ML-r2SCAN predicts that Ti3InN (Cmcm, #63) has a ρ(300 K) of 34.7 micro-ohm cm.
ML-r2SCAN predicts that Ca2LaPt2 (P21/m, #11) has a formation energy from the elements of -0.95 eV/atom.
ML-HSE06 with spin-orbit coupling where it matters, over all directions gives KOCl (Pmn21, #31) a CBM effective mass of 5.2 m0.
ML-r2SCAN predicts that K4P4O8As4H4·2H2O (C2/c, #15) has a hole effective mass m_h* of 4.2 m0.
ML-r²SCAN with HSE06 band edges predicts that the ZrGe2/Ge(111) interface (remark: this method failed a lab check) has an n-type SBH of 0.53 eV.
ML-r²SCAN with hybrid band edges predicts that Si0.6Zn0.4O1.6 deposited on GaN (remark: a learned potential made the glass; this method failed a lab check) has an electron tunneling barrier of 2.30 eV.
ML-r2SCAN gives Hf2Ta9V9Sb8 (P1, #1) an estimated band gap of 0.00 eV.
ML-r2SCAN gives a (210)-oriented ullmannite nickel antimony sulfide surface an E_surf of 0.68 J m-2.